{"compound": "monoclinic Ga4BaO7", "space_group": "C2/c, #15", "system": "K atom occupying a Ba lattice site", "method": "ML-r2SCAN with HSE06 band edges", "remark": "further charges may be stable", "transition level above valence band (+1/0) [eV]": 0.18}
{"compound": "stannite-type SnMgCu2S4", "system": "Fe atom occupying a Sn lattice site", "method": "ML-r2SCAN with HSE06 band edges", "remark": "further charges may be stable", "transition level above valence band (+1/0) [eV]": 0.35}
{"compound": "cubic Hg3MgTe4", "space_group": "P-43m, #215", "system": "Pm atom occupying a Hg lattice site", "method": "ML-HSE06", "remark": "further charges may be stable; 4f levels left out", "transition level above valence band (+1/0) [eV]": 0.77}
{"compound": "Nb3VMo2O16", "space_group": "C2", "system": "Pd on Mo's site", "method": "ML-HSE06", "remark": "further charges may be stable", "transition level above valence band (+1/0) [eV]": 0.93}
{"compound": "triclinic Hg2Cd3Te5", "space_group": "P-1, #2", "system": "In atom occupying a Cd lattice site", "method": "ML-HSE06", "remark": "further charges may be stable", "transition level above valence band (+1/0) [eV]": 0.95}
{"compound": "YAgS2", "space_group": "Pnma", "system": "interstitial Ag", "method": "ML-HSE06", "remark": "further charges may be stable", "transition level above valence band (+1/0) [eV]": 2.67}
{"compound": "rhombohedral MgCO3", "space_group": "R-3c, #167", "system": "Al atom occupying a Mg lattice site", "method": "ML-r2SCAN with HSE06 band edges", "remark": "further charges may be stable", "transition level above valence band (+1/0) [eV]": 6.10}
{"compound": "ScF3", "space_group": "R-3c", "system": "F vacancy", "method": "ML-HSE06", "remark": "further charges may be stable", "transition level above valence band (+1/0) [eV]": 7.45}
{"compound": "monoclinic MgTi2O10P2", "space_group": "P21/c, #14", "system": "Zn atom occupying a Mg lattice site", "method": "ML-r2SCAN with HSE06 band edges", "remark": "further charges may be stable", "transition level above valence band (+1/0) [eV]": 1.18}
{"compound": "Mg2TaN3", "space_group": "Cmc21", "system": "N vacancy", "method": "ML-r2SCAN with HSE06 band edges", "remark": "further charges may be stable", "transition level above valence band (+1/0) [eV]": 3.12}
{"compound": "monoclinic As2S3", "space_group": "C2/m, #12", "system": "Cl atom occupying a S lattice site", "method": "ML-DD-RSH-CAM", "remark": "further charges may be stable", "transition level above valence band (+1/0) [eV]": 1.34}
{"compound": "rhombohedral TiBaO3", "space_group": "R3m, #160", "system": "F atom occupying an O lattice site", "method": "ML-r2SCAN with HSE06 band edges", "remark": "further charges may be stable", "transition level above valence band (+1/0) [eV]": 3.50}
{"compound": "wurtzite-derived Mg2PN3", "system": "Si atom occupying a N lattice site", "method": "ML-DD-RSH-CAM", "remark": "further charges may be stable", "transition level above valence band (+1/0) [eV]": 2.05}
{"compound": "tetragonal Al4CdAs4S", "space_group": "I-4, #82", "system": "As antisite on the Cd site", "method": "ML-HSE06", "remark": "further charges may be stable", "transition level above valence band (+1/0) [eV]": 1.30}
{"compound": "monoclinic LaNaO2", "space_group": "P21/c, #14", "system": "In atom occupying a Na lattice site", "method": "ML-HSE06", "remark": "further charges may be stable", "transition level above valence band (+1/0) [eV]": 3.61}
{"compound": "ZnIn2SnP4", "space_group": "I-4", "system": "Se on P's site", "method": "ML-r2SCAN with HSE06 band edges", "remark": "further charges may be stable", "transition level above valence band (+1/0) [eV]": 1.43}
{"compound": "rhombohedral Zn4KAsP2", "space_group": "R-3m, #166", "system": "P antisite on the Zn site", "method": "ML-r2SCAN+rVV10 with HSE06 band edges", "remark": "further charges may be stable", "transition level above valence band (+1/0) [eV]": 0.47}
{"compound": "tetragonal Al3AgAs2S2", "space_group": "P-4m2, #115", "system": "S antisite on the Al site", "method": "ML-r2SCAN+rVV10 with HSE06 band edges", "remark": "further charges may be stable", "transition level above valence band (+1/0) [eV]": 0.70}
{"compound": "hexagonal ScLaO3", "space_group": "P63cm, #185", "system": "Zr atom occupying a Sc lattice site", "method": "ML-HSE06", "remark": "further charges may be stable", "transition level above valence band (+1/0) [eV]": 4.13}
{"compound": "ZnCd3S4", "space_group": "P-43m", "system": "interstitial S", "method": "ML-r2SCAN+rVV10 with HSE06 band edges", "remark": "further charges may be stable", "transition level above valence band (+1/0) [eV]": 0.59}
{"compound": "cubic Si", "space_group": "Fd-3m, #227", "system": "substitutional N", "method": "ML-r2SCAN with HSE06 band edges", "remark": "further charges may be stable", "transition level above valence band (+1/0) [eV]": 0.42}
{"compound": "cubic AlP", "space_group": "F-43m, #216", "system": "Bi atom occupying an Al lattice site", "method": "ML-DD-RSH-CAM", "remark": "further charges may be stable", "transition level above valence band (+1/0) [eV]": 1.51}
{"compound": "monoclinic NbAlSr4O8", "space_group": "P21/c, #14", "system": "Pr atom occupying a Sr lattice site", "method": "ML-HSE06", "remark": "further charges may be stable; 4f levels left out", "transition level above valence band (+1/0) [eV]": 4.03}
{"compound": "AuGaSe2", "space_group": "I-42d", "system": "interstitial Ga", "method": "ML-r2SCAN with HSE06 band edges", "remark": "further charges may be stable", "transition level above valence band (+1/0) [eV]": 0.51}
{"compound": "orthorhombic Al2MgO4", "space_group": "Pnma, #62", "system": "N atom occupying an O lattice site", "method": "ML-HSE06", "remark": "further charges may be stable", "transition level above valence band (+1/0) [eV]": 0.80}
{"compound": "AgYO2", "space_group": "P63/mmc", "system": "Cl on O's site", "method": "ML-r2SCAN with HSE06 band edges", "remark": "further charges may be stable", "transition level above valence band (+1/0) [eV]": 2.93}
{"compound": "hexagonal BN", "space_group": "P63/mmc, #194", "system": "S atom occupying a N lattice site", "method": "ML-HSE06", "remark": "further charges may be stable", "transition level above valence band (+1/0) [eV]": 4.13}
{"compound": "monoclinic Zn2HPO3·H2O", "space_group": "P21/c, #14", "system": "H vacancy", "method": "ML-r2SCAN+rVV10 with HSE06 band edges", "remark": "further charges may be stable", "transition level above valence band (+1/0) [eV]": 2.68}
{"compound": "orthorhombic Lu2TeS2", "space_group": "Immm, #71", "system": "I atom occupying a S lattice site", "method": "ML-DD-RSH-CAM", "remark": "further charges may be stable", "transition level above valence band (+1/0) [eV]": 2.72}
{"compound": "NiHfO3", "space_group": "Cm", "system": "Al on Hf's site", "method": "ML-r2SCAN with HSE06 band edges", "remark": "further charges may be stable", "transition level above valence band (+1/0) [eV]": 0.74}
{"compound": "Y2MnS4", "space_group": "Cmc21", "system": "Zr on Y's site", "method": "ML-r2SCAN+rVV10 with HSE06 band edges", "remark": "further charges may be stable", "transition level above valence band (+1/0) [eV]": 1.78}
{"compound": "trigonal Cu2SrGeS4", "space_group": "P3221, #154", "system": "H interstitial", "method": "ML-r2SCAN with HSE06 band edges", "remark": "further charges may be stable", "transition level above valence band (+1/0) [eV]": 0.95}